Formula	Symmetry	Functional	r2SCAN+SOC band gap [eV]
trigonal V2PaFrO8	P-3m1	ML-r2SCAN+SOC	3.36
monoclinic Pb2LiFO6	C2/m	ML-r2SCAN+SOC	1.08
trigonal Zr3Ca21B2N20	P3m1	ML-r2SCAN+SOC	1.26
monoclinic Zn4GeSe6	Cc	ML-r2SCAN+SOC	1.30